# Estimates from a network trained on simulations for real and hypothetical materials (not calculations)

formula; symmetry; case; method; result
RuGaO4; P2/c; (111) surface; ML-r2SCAN+rVV10; surface energy 1.49 J/m²
YHf3O3N3; R-3; -; ML-HSE06; electronic permittivity 5.27